Machine-learning estimates, not calculations

formula  space group  system  theory  result
α-quartz SiO2  -  Fe_Si-K_i pair  ML-estimated HSE06  E_B (neutral) 6.53 eV
monoclinic HfO2  -  first-neighbour pair formed by an interstitial F atom and As at a site normally held by Hf  ML-HSE06  Fermi-level-dependent binding energy at mid-gap 0.62 eV
orthorhombic Si2N2O  -  O on the N sublattice with Ta occupying one Si site as its nearest neighbour  ML-HSE06  energy lowering upon pairing, O_N(0) + Ta_Si(0) → O_N–Ta_Si(0) 2.38 eV
zinc-blende ZnTe  -  Mo_Zn substitutional defect immediately neighbouring the Ni_i defect  surrogate HSE06  binding energy of the neutral pair 0.29 eV
HfZrO4  Pc  complex of K at a Zr site and La on the Hf site, an ordered alloy  ML-HSE06  binding energy (positive if they attract) (K_Zr(+1) + La_Hf(-1) → K_Zr–La_Hf(0)) 0.41 eV
β-Ga2O3  -  As at an O site paired with an extra, interstitial Cu atom  estimated HSE06  binding energy, neutral complex from neutral partners 2.55 eV
zinc-blende InP  F-43m  Cu-on-In substitution adjacent to one Sn atom in place of a host In atom  ML-estimated HSE06  binding energy evaluated at the conduction band's bottom 0.57 eV
argutite (GeO2)  -  In on the Ge site paired with a N atom occupying an O site  ML-predicted HSE06  binding energy of the complex formed via In_Ge(-1) + N_O(+4) → In_Ge–N_O(+3) 2 eV
4H-SiC  -  F on C's site next to Sn on Si's site  estimated HSE06  binding energy (positive if they attract) (F_C(0) + Sn_Si(0) → F_C–Sn_Si(0)) 1.22 eV
A-type La2O3  -  O occupying one La site next to the Sc_La substitutional defect  ML-HSE06  binding energy (positive if they attract) (O_La(+2) + Sc_La(0) → O_La–Sc_La(+2)) 0.57 eV
Si-I  -  Sb_Si-Li_i complex  ML-HSE06  binding energy for E_F pinned at the conduction band's bottom -0.1 eV
β-Si3N4  -  As on Si's site next to P on Si's site  estimated HSE06  complex binding energy for total charge 0 1.19 eV
germanium  -  Co-on-Ge substitution next to substitutional Si on the Ge site  ML-estimated HSE06  equilibrium binding energy at the valence band's top 0.01 eV
crystalline InGaZnO4, with Ga and Zn ordered in rows  -  Si_Zn substitution next to a vacancy on the Zn site  surrogate HSE06  binding energy (positive if they attract) (Si_Zn(+2) + v_Zn(-1) → Si_Zn–v_Zn(+1)) 1.29 eV
theta-Al2O3  -  K substituting for Al paired with interstitial H  surrogate HSE06  pair binding energy at total charge -1 2.04 eV
zinc-blende GaSb  F-43m  complex of a C_Sb substitution and Sr at a Ga site  ML-estimated HSE06  binding energy in the neutral charge state 0.38 eV